# Estimates from a network trained on simulations for known or invented materials (not first-principles results)

1. GeSe3S (P1): ML-r2SCAN+rVV10 lattice contribution to the thermal conductivity at 300 K (directional average, single isotope per element, r2SCAN + BTE) 1.2 W/m-K
2. SrBeGeO4 (Cc, no. 9): ML-r²SCAN lattice contribution to the thermal conductivity at 300 K (directional average, single isotope per element, r2SCAN + BTE) 4 W/m-K
3. Y2VO5 (C2/c, no. 15), at 300 K: ML-r2SCAN+U phonon thermal conductivity of the isotopically pure crystal 2.6 W/m-K
4. AsPO4 (Pnma), at 300 K: ML-r2SCAN+rVV10 phonon thermal conductivity of the isotopically pure crystal 4 W/m-K
5. KCrS2 (R-3m, no. 166), at 300 K: ML-r²SCAN phonon thermal conductivity of the isotopically pure crystal 9 W/m-K
6. ZnAl2SnP4 (Pbam, no. 55), temperature: 300: ML-r2SCAN+rVV10 lattice contribution to the thermal conductivity at 300 K (directional average, single isotope per element, r2SCAN + BTE) 28 W/m-K
7. Na10CaSn12 (I-43m), at 300 K: ML-r²SCAN phonon thermal conductivity of the isotopically pure crystal 0.5 W/m-K
8. Cs6TlAlSb4 (P21/m, no. 11), temperature: 300: ML-r²SCAN lattice contribution to the thermal conductivity at 300 K (directional average, single isotope per element, r2SCAN + BTE) 0.24 W/m-K
9. KNb13O33 (P4/mmm, no. 123), at 300 K: ML-r²SCAN phonon thermal conductivity of the isotopically pure crystal 4 W/m-K
10. Rb2Tl2SnTe4 (Pbca, no. 61), at 300 K: ML-r2SCAN+rVV10 phonon thermal conductivity of the isotopically pure crystal 0.24 W/m-K
11. CaSnS3 (Pmm2, no. 25), at 300 K: ML-r2SCAN+rVV10 phonon thermal conductivity of the isotopically pure crystal 4 W/m-K
12. Fr2PtO2 (P4/mcc, no. 124): ML-r2SCAN+rVV10 lattice contribution to the thermal conductivity at 300 K (directional average, single isotope per element, r2SCAN + BTE) 2.4 W/m-K